Surrogate-model predictions

crystal & functional & work of separation [J/m²] \\
\hline
CoGa (110)/BaNb4O6 (001) & ML-predicted r2SCAN+rVV10 & 1.7 \\